These calculated values have been blurred a little, so none is exact.

What does approximate LDA (Quantum ESPRESSO, on a learned potential's structure) give for the grain boundary segregation energy per defect of the C-doped Mo Σ11(113) GB (interstitial site 1)? about -2.90 eV.
Entry for an interstitial Cl atom at the Si$_{0.5}$Ge$_{0.5}$-on-Si(111) interface (1.95 x 10^14 cm^-2) (remark: the alloy is an ordered stand-in): approximate r²SCAN energy of segregation from the silicon interior to the interface = about -0.28 eV.
The entry for a NbB(001) contact on SrCuAs(10$\bar{1}$0) (remark: this method failed a lab check: a barrier's change between two metals on one substrate) records the approximate r2SCAN+rVV10 with HSE06 band edges Schottky barrier to the conduction band as about 0.7 eV.
The predicted (6+/4+) defect level above the top of the valence band for N on O's site next to a vacancy of O in monoclinic ZrO2 (P21/c) (remark: N_O–v_O(+6) may not be converged), using approximate r²SCAN, is about 0.5 eV.
Modelling the F-C pair (FO–CO) in baddeleyite-type HfO$_{2}$ with approximate HSE, one finds that the metastable (+/0) defect level above the top of the valence band is 2.8 eV.
As for Ga for Si in plane 3 (site 1, with 4 Si as neighbours) at a contact of amorphous Co0.50Si0.50 on Si, sample 3 (remark: the film changed), the electron barrier height shift with approximate HSE06+SOC comes out at about 0.5 eV.
If you need the dopant–vacancy binding energy (positive for a bound pair) for Si migration by the vacancy mechanism in Al (Fm-3m, fcc, on Al's site, paired with a vacancy of Al), approximate r²SCAN gives 0.10 eV.
According to approximate r²SCAN, the upper bound to the energy barrier for migration in three dimensions for B migration by the interstitial mechanism in SiC (P63mc, 4H, charge +1) equals about 1.32 eV.
Applied to an interstitial Na atom at the Si$_{0.5}$Ge$_{0.5}$-on-Ge(001) interface (0.78 x 10^14 cm^-2) (remark: the alloy is an ordered stand-in), approximate r²SCAN gives the energy of segregation from the germanium interior to the interface as -0.11 eV.
Result for diffusion of the $\mathrm{Mn_{Ag}}$-$\mathrm{v_{Ag}}$ complex in Ag (Fm$\bar{3}$m, fcc), approximate r²SCAN level, dopant–vacancy binding energy (positive for a bound pair): 0.05 eV.
The approximate r2SCAN+rVV10 with HSE06 band edges result for the Schottky barrier to the valence band of ML GaSe on a PtTe$_{2}$ electrode (remark: this method failed a lab check: a barrier's change between two contacts, against spectra) is about 1.57 eV.
According to approximate r²SCAN, the band offset shift (Si$_{0.75}$Ge$_{0.25}$ − Si) for Pb in place of Ge or Si at the interface of Si0.75Ge0.25 on Si(001) (1.69×10¹⁴ per cm²) (remark: the alloy is an ordered stand-in) equals about -0.02 eV.
The energy of segregation from the germanium interior to the interface for substitutional Sb on the Ge site at the GaAs/Ge(001) interface (1.55 x 10^14 cm^-2), according to approximate HSE, is about -0.1 eV.
For a system consisting of InGaAs (6.25% In)/InAlP (68.75% In), coherently strained to (001)-oriented GaAs, the approximate HSE06+SOC ΔE$_{c}$ (In$_{0.6875}$Al$_{0.3125}$P relative to In$_{0.0625}$Ga$_{0.9375}$As) is about 0.3 eV.
System: In$_{4}$Sn$_{3}$O$_{12}$(001) on top of SrH$_{2}$(100); functional: approximate r2SCAN+rVV10 with HSE06 band edges; ΔE$_{v}$ (In$_{4}$Sn$_{3}$O$_{12}$ relative to SrH$_{2}$): about -2.0 eV.
